A fitted model's guesses for materials that may not exist (not calculations):

Crystal, Space group, Method, Hole effective mass m_h* [m_0]
monoclinic V4Li2O11, C2, ML-DFT (r2SCAN), 5
trigonal RhAcLi2H8, P-3m1, ML-DFT (r2SCAN), 0.6
C16H22CdNb4O8, P-1, ML-r²SCAN+rVV10, 11
trigonal VLi2S2, P-3m1, ML-r²SCAN+rVV10, 7
monoclinic MgCa2Sb2, P21/c, ML-r²SCAN+rVV10, 0.5
orthorhombic Sn5Zr2La4O16, Fdd2, ML-r²SCAN+rVV10, 1.7
monoclinic Li3Zn3P2H8RuCl15, C2/m, ML-r²SCAN+rVV10, 15
tetragonal Y2VO8As, I-4m2, ML-r²SCAN+U, 4
Ac2Ge5Te3S5, P3, ML-HSE06+SOC, 0.5
Fr3WF8, I-42m, ML-r²SCAN+U, 25
Na2SrMg(VO4)2, C2/c, ML-DFT (r2SCAN), 5
monoclinic GaRbSe3, P21/c, ML-r²SCAN+rVV10, 1.7
Cs2ThSe3, C2/m, ML-r²SCAN+rVV10, 2.3
tetragonal BiKF4, I4/mcm, ML-DFT (r2SCAN), 6
orthorhombic Mg3NaSb2H, Immm, ML-r²SCAN+rVV10, 0.5
triclinic C12H19Cl3O3Si2, P-1, ML-r²SCAN+rVV10, 12